# Approximate values from a learned model for real and hypothetical materials (not calculations)

We ran ML-r²SCAN on AlScSi [P-6m2, hexagonal] and found that its Drude plasma frequency is 2.65 eV.
When Au3BiCd3Sn2 [C2, monoclinic] is calculated with ML-r²SCAN, the Drude plasma frequency is 4.78 eV.
We ran ML-r²SCAN on NiPd12Zn3 [P4/mmm, tetragonal] and found that its Drude plasma frequency is 4.45 eV.
We ran ML-r²SCAN on CoRuAs4 [P21/c] and found that its r2SCAN plasma frequency is 1.87 eV.
When C2GaTa3 [P6_3/mmc, hexagonal] is calculated with ML-r²SCAN, from the Fermi surface, the ⟨ω_p⟩ is 2.09 eV.
We ran ML-r²SCAN on Al5Ba3Sn2W [P3m1, trigonal] and found that its Drude plasma frequency is 2.44 eV.
We ran ML-r²SCAN on NiRh2V [Pmmn, orthorhombic] and found that its Drude plasma frequency is 3.41 eV.
We ran ML-r²SCAN, from the Fermi surface on LaN2Y [P4/nmm, tetragonal] and found that its ⟨ω_p⟩ is 0.93 eV.
We ran ML-r²SCAN+rVV10 on La5RuSn2 [Pbam, orthorhombic] and found that its Drude plasma frequency is 1.88 eV.
We ran ML-r²SCAN on FeScY [Imm2, orthorhombic] and found that its r2SCAN plasma frequency is 1.71 eV.
We ran ML-r²SCAN on ordered Sr0.5Ca1.5Pd [P6/mmm, hexagonal] and found that its Drude plasma frequency is 2.90 eV.
When BiCuHf6 [Fmmm, orthorhombic] is calculated with ML-r²SCAN, the Drude plasma frequency is 2.78 eV.
We ran ML-r²SCAN+U on Ag5CoO8Ti3 [R-3m, rhombohedral] and found that its Drude plasma frequency is 2.58 eV.
We ran ML-r²SCAN on CO2W9Zn9 [P4/mbm, tetragonal] and found that its Drude plasma frequency is 2.78 eV.
We ran ML-r²SCAN on SrTiCrSn2As3 [C2/m] and found that its Drude plasma frequency is 2.52 eV.
When As3Y5 [P6_3/mcm, hexagonal] is calculated with ML-r²SCAN+rVV10, the Drude plasma frequency is 2.38 eV.
We ran ML-r²SCAN on CrRh4MoGa2 [P4/mmm] and found that its Drude plasma frequency is 2.51 eV.
When Ag6Mg3Sb2 [P-1, triclinic] is calculated with ML-r²SCAN, the Drude plasma frequency is 4.01 eV.
When Al2Ge4NiW6 [P6_3/mcm, hexagonal] is calculated with ML-r²SCAN, the Drude plasma frequency is 2.75 eV.
When Ag4Al6La2Pd [P-1, triclinic] is calculated with ML-r²SCAN, the Drude plasma frequency is 3.83 eV.
We ran ML-r²SCAN on Au3In4Pt2 [P-3m1, trigonal] and found that its Drude plasma frequency is 6.57 eV.
We ran ML-r²SCAN on Cu7Ni24Se32Zn [P-4m2, tetragonal] and found that its Drude plasma frequency is 2.01 eV.
We ran ML-r²SCAN on LaNRhSi [P4/nmm, tetragonal] and found that its Drude plasma frequency is 3.67 eV.
When In2NbV8 [C2/m, monoclinic] is calculated with ML-r²SCAN, the Drude plasma frequency is 1.53 eV.
When BLaLiPd6 [F-43m, cubic] is calculated with ML-r²SCAN, the Drude plasma frequency is 3.59 eV.
We ran ML-r²SCAN on Mg8As2Se [P2/m] and found that its Drude plasma frequency is 3.30 eV.
We ran ML-r²SCAN on F4Ga2NPd [Ima2, orthorhombic] and found that its Drude plasma frequency is 1.83 eV.
When NiPt2Cu5 [Pbam] is calculated with ML-r²SCAN, the Drude plasma frequency is 4.91 eV.
When FeSc2SiSn [C2/m, monoclinic] is calculated with ML-r²SCAN, the Drude plasma frequency is 1.46 eV.
When B4NbZr [R-3m, rhombohedral] is calculated with ML-r²SCAN, the Drude plasma frequency is 6.49 eV.
We ran ML-r²SCAN on Mo2SiTa [P4_2/mmc, tetragonal] and found that its Drude plasma frequency is 4.54 eV.
We ran ML-r²SCAN on Ag2Sc4Se3Te3 [P-62m, hexagonal] and found that its Drude plasma frequency is 1.59 eV.